tetragonal TiSc2AgP (P4/mmm) / ML-r2SCAN meta-GGA / elastic stiffness C44: 46.1 GPa
tetragonal RbNa2NbS4 (I-42m) / ML-r2SCAN + spin-orbit coupling / α (VB spin splitting): 0.0756 eV Å